1. LaMg2Ni (Cmcm), neutral Ni vacancy, Ni-rich: ML-r²SCAN ΔE<sub>f</sub> 0.83 eV
2. YC<sub>2</sub>/GaP(001) contact: ML-r²SCAN with HSE06 band edges (remark: this method failed a lab check) electron Schottky barrier 0.98 eV
3. SrInAs (P1): ML-r²SCAN+rVV10 E<sub>f</sub> -0.90 eV atom⁻¹
4. InNbMoO<sub>6</sub> (P4<sub>2</sub>nm): ML-r²SCAN+U and HSE06 static relative permittivity 43.6
5. KRb₄Sn₃GeP₇ (P1̄): ML-r²SCAN+rVV10 shear elastic modulus 11.4 GPa
6. Sr<sub>0.5</sub>Ba<sub>0.5</sub>TiO<sub>3</sub>/PbHfO<sub>3</sub> heterojunction, pseudomorphic on PrScO<sub>3</sub>(001): an ML model of a dielectric-dependent hybrid with spin–orbit coupling (remark: this method failed a lab check) valence band lineup (first layer measured from the second layer) -0.47 eV
7. amorphous W57Sn30Ta8Hf5 oxide: ML-r²SCAN+rVV10 (remark: a learned potential made the glass) density ρ 6.05 g/cm^3
8. Ti<sub>3</sub>NbFeGe<sub>7</sub> (Imm2), (001)-oriented surface: an ML model of the study of adsorption in HSE06+D4 (starting from r²SCAN's structures) energy of adsorption of hydrogen from D4-corrected HSE06 -0.11 eV
9. GaAs/In<sub>0.5625</sub>Al<sub>0.25</sub>Ga<sub>0.1875</sub>As<sub>0.1875</sub>P<sub>0.8125</sub> heterojunction, pseudomorphic on GaAs(001): ML-HSE06 with spin–orbit coupling (remark: this method failed a lab check) conduction band lineup (second layer measured from the first layer) 0.20 eV
10. SrMo<sub>2</sub>O<sub>7</sub> (R-3): ML-r²SCAN predicted energy gap 4.29 eV
11. WAsSe (P21/c), (11-1) surface: ML-r²SCAN+rVV10 VBM depth below vacuum 4.98 eV
12. Ca<sub>4</sub>P<sub>2</sub>O(101) (I4/mmm) with an AgCl(111) (Fm-3m) overlayer: ML-r²SCAN+rVV10 (remark: this method failed a lab check) ideal work of separation 1.73 J m⁻²
13. AuCu3 on Ga2AsSb(001): ML-r²SCAN areal energy density of the interface 0.73 J m⁻²
14. Sr<sub>2</sub>Ca<sub>2</sub>SiGeAs<sub>2</sub>Pt<sub>12</sub> (C2/m): ML-r²SCAN unscreened plasma frequency 2.98 eV
15. amorphous (Y<sub>2</sub>O<sub>3</sub>)<sub>0.25</sub>(TiO<sub>2</sub>)<sub>0.45</sub>(SiO<sub>2</sub>)<sub>0.3</sub>: ML-HSE06 (remark: a learned potential made the glass) predicted E<sub>g</sub> including tail states 4.54 eV
16. YVO4 (Pmn21), N on O's site: ML-r²SCAN with HSE06 band edges (remark: further charges may be stable) (-/0) defect level above the top of the valence band 2.20 eV